Formula; Symmetry; Case; Method; Remark; Result
monoclinic Ba3In2MgP8Sb2Sn; No. 11; (10-1)-oriented surface, from the bulk band edges; ML-HSE06; -; VBM depth below vacuum 4.07 eV
Th4PdHg; I422; -; ML-r²SCAN+rVV10; -; formation energy per atom -0.34 eV per atom
MgGaPd; I-43m; -; ML-r2SCAN; -; shear modulus of elasticity 32.1 GPa
Si0.54B0.28K0.18O1.59 glass; -; -; ML-r²SCAN+rVV10; a learned potential made the glass; modulus of elasticity 36.9 GPa
NaCd2PSe4; I-42m; Cd vacancy; ML-HSE06; further charges may be stable; acceptor level (−1/0) above Ev 0.49 eV
tetragonal Ca3ClGaTe4; No. 140; -; ML-r²SCAN+rVV10; -; compression modulus 38.2 GPa
CoV2O6; C2/c; (110) surface, from the bulk band edges; ML-r²SCAN+U; -; VBM depth below vacuum 8.27 eV
cubic AlBaIr2; No. 225; (110)-oriented surface; an ML model of the study of adsorption in HSE06+D4 (starting from r²SCAN's structures); -; energy of adsorption of COOH from the D4-corrected HSE06 hybrid functional -2.40 eV
SrxPb1−xSnO3 (x = 0.5)/BaZrxGe1−xO3 (x = 0.5) interface, pseudomorphic on NaSbO3(001); -; -; an ML model of a dielectric-dependent hybrid + SOC; this method failed a lab check; Ec(second layer) - Ec(first layer) 1.94 eV
β-(AlxIn1−x)2O3 (x = 0.75)/β-(InxGa1−x)2O3 (x = 0.125) interface, pseudomorphic on β-Al1.5In0.25Ga0.25O3(010); -; -; an ML model of a dielectric-dependent hybrid + SOC; this method failed a lab check; Ec(second layer) - Ec(first layer) -1.06 eV
BaCuInS3; Cmcm; -; ML-r2SCAN; -; me* 0.28 mₑ
orthorhombic GeHfMgO4; No. 74; (110)-oriented surface; ML-r2SCAN; -; VBM depth below vacuum 5.07 eV
monoclinic Al2Au3CuGa2O8; No. 3; -; ML-r²SCAN+rVV10; -; κL (avg., isotopically pure, 300 K, r2SCAN-BTE) 18.3 W/mK
Zr0.42Ga0.28Ti0.2Al0.1O1.81 glass; -; -; ML-r²SCAN with HSE06's shift; "a learned potential made the glass; this method failed a lab check"; estimated band gap energy by the Tauc method 4.45 eV
orthorhombic CaHfO3; No. 62; vacancy-mediated O self-diffusion, ion charge: -2, path: the easiest; ML-HSE06 on a learned potential's paths; -; migration barrier Em 0.60 eV
amorphous Ti52Ge32Al16 oxide; -; -; ML-r²SCAN+rVV10; a learned potential made the glass; formation energy per atom -2.75 eV per atom
a-TbYO3/4H-SiC; -; -; ML-r²SCAN with hybrid band edges; "a learned potential made the glass; this method failed a lab check; 4f levels left out"; ΔEc (insulator relative to the semiconductor) -0.19 eV
Fd-3m TiW(111) [bcc (111)] on F-43m SiGe(110), fit 2; -; -; ML-r²SCAN+rVV10; this method failed a lab check; ideal work of separation (W_sep) 4.03 J/m^2
cubic B4C9Tm6U17; No. 225; -; ML-r2SCAN; -; plasma frequency ωp 1.35 eV
Cl in Al at 550 K; -; -; ML-r2SCAN; -; Gibbs energy of GB segregation -1.41 eV
cubic BiGa5P4; No. 216; (111)-oriented surface; ML-r²SCAN+rVV10; -; work function 4.73 eV
MgZn2(AsO4)2; C2/m; -; ML-HSE06; -; ε∞ 3.11
ScAl3C3 (0001) with a VNi3 (101) overlayer; -; -; ML-r²SCAN+rVV10; this method failed a lab check; ideal work of separation (W_sep) 3.73 J/m^2
a-SiO2/a-HfO2 interface with Ba–U oxide interlayer (cation ratio 50:50, total cation dose 3.6×10¹⁴ cm⁻²); -; -; ML-r2SCAN; "a learned potential made the glass; this method failed a lab check; the HfO2 is largely crystalline"; Vth change -0.599 V